Rough figures, taken from calculations and perturbed at random.

Based on approximate HSE, the Eb (neutral pair from neutral constituents, positive = bound) for C on O's site next to Sr on Zr's site in monoclinic ZrO2 (P21/c) (remark: the host may rearrange around Sr_Zr(0)) is estimated at 4.95 eV.
As for the complex formed by an As substitutional and an As substitutional (As_Ge–As_Ge) in Ge, the Eb (neutral pair from neutral constituents, positive = bound) with approximate HSE comes out at about -0.20 eV.
The approximate HSE value of the Eb (neutral pair from neutral constituents, positive = bound) for B on Si's site next to interstitial F in zinc-blende SiGe (F-43m, an ordered alloy) (remark: B_Si–F_i(0) can rearrange into a lower defect; B_Si–F_i can rearrange into a lower defect; B_Si(-1) can rearrange into a lower defect; F_i can rearrange into a lower defect) is 1.23 eV.
For the Eb (neutral pair from neutral constituents, positive = bound) of the complex formed by H at an interstitial site and Zr-site Al (H_i–Al_Zr) in m-ZrO2, approximate HSE yields about 5.35 eV.
The Eb (neutral pair from neutral constituents, positive = bound) for the complex formed by an O-site vacancy and Al-site Ga (V_O–Ga_Al) in sapphire (Al2O3), according to approximate HSE, is 1.5 eV.
In approximate HSE, the Eb (neutral pair from neutral constituents, positive = bound) associated with Mg on Hf's site next to Ta on Hf's site in HfO2 (Pca21) (remark: the host may rearrange around Mg_Hf(0)) is about 4.04 eV.
Within the approximate HSE approximation, the Eb (neutral pair from neutral constituents, positive = bound) for the complex formed by Ga-site Cu and an As antisite on the Ga site (Cu_Ga–As_Ga) in As1 Ga1 takes the value about 1.75 eV.
[approximate HSE] The Eb (neutral pair from neutral constituents, positive = bound) for interstitial H next to interstitial H in ZnTe (F-43m) is 3.91 eV.
The approximate HSE Eb (neutral pair from neutral constituents, positive = bound) for the complex formed by Li at an interstitial site and Ga-site In (Li_i–In_Ga) in As1 Ga1 is about 0.22 eV.
Here the Eb (neutral pair from neutral constituents, positive = bound) for the complex formed by H at an interstitial site and Ga-site Be (H_i–Be_Ga) in Ga1 Sb1 is given by approximate HSE as 0.71 eV.
According to approximate HSE, the Eb (neutral pair from neutral constituents, positive = bound) for B on Ga's site next to a vacancy of N in wurtzite GaN (P63mc) equals about 0.99 eV.
In this work, the Eb (neutral pair from neutral constituents, positive = bound) for the complex formed by H at an interstitial site and Si-site Mg (H_i–Mg_Si) in beta-Si3N4 at the approximate HSE level is 4.48 eV.
For the Eb (neutral pair from neutral constituents, positive = bound) of the complex formed by Si-site Mg and Si-site Mg (Mg_Si–Mg_Si) in α-quartz SiO2 (P3_221) (remark: Mg_Si–Mg_Si can rearrange into a lower defect; the host may rearrange around Mg_Si(0)), approximate HSE yields 3.9 eV.
In approximate HSE, the Eb (neutral pair from neutral constituents, positive = bound) associated with the complex formed by Sn-site Nb and Sn-site In (Nb_Sn–In_Sn) in rutile SnO2 (P4_2/mnm) is about 2.92 eV.
The value we adopt for the approximate HSE Eb (neutral pair from neutral constituents, positive = bound) of B on Mg's site next to B on Mg's site in MgO (Fm-3m) is 5.2 eV.
Note on Mg on Ga's site next to Zn on Ga's site in wurtzite GaN (P63mc): Eb (neutral pair from neutral constituents, positive = bound) with approximate HSE is about 0.14 eV.
